Q: What does ML-r2SCAN+rVV10 give for rhombohedral MgPSe3(0001)/L21 Co2MnGe(110) (remark: this method failed a lab check)?
A: The work of separation is 1.20 J/m².